Estimates, from a fitted model

For each compound: ML-estimated static dielectric constant ε_s; ML-estimated thermal conductivity [W/m·K]; ML-estimated Debye characteristic temperature [K]; ML-estimated E_g [eV]
LiBrO₃ 6.6 1.43 322 5.66
BiTiO₃ 186 1.78 363 2.53
SrZrSi₃O₉ 8.0 2.52 558 6.59
BaO₀.₉Br₀.₁ 34.3 1.27 262 4.20
CGe 10.1 536 741 2.58
Ca₂Zn₄Cd₆Br₃N₇ 15.7 2.26 286 1.76
scandium(III) selenide (Sc₂Se₃) 20.0 2.88 297 1.52
Rh₂SO₆ (P4₂/mnm) 9.0 8.3 418 1.98
Rb₃Gd(AsO₄)₂ 9.6 1.67 287 5.04
Cu₂FeHO₁₁Si₄ (P2₁/m) 6.9 3.08 473 2.67
Na₃Ga₆ClO₁₀ 7.7 3.53 396 4.43
Li₈HfMo₆O₂₄ 8.1 2.10 376 3.75
MnNiO₂ (Fm-3m) 15.3 10.7 532 3.26
AlAsF₀.₀₄O₃.₉₆ (P3₁21) 5.2 4.74 390 6.37
Be2IrO4 (Fddd) 9.4 12.4 545 1.24
Ca0.75Ba1.25YNbLa0.036O6.054 37.5 1.89 460 3.91
Ta₀.₉₆TiAlAs₀.₀₄O₆ 28.8 4.01 652 3.53
PbSn₀.₃Ti₀.₇O₃ 408 1.54 304 3.61
Lu₀.₅Ho₅.₅ReO₁₂ 18.9 1.93 395 1.57
ZnGeSb₂ 16.8 7.4 259 0.54
CdCrGeO₅ 11.9 3.34 437 2.21
Sr0.1Ba1.9TbNbO6 41.2 2.37 420 3.74
Lu2SrAl2O7 15.8 3.28 552 6.19
Sr₂V₂BiBrO₈ 15.0 1.42 301 2.67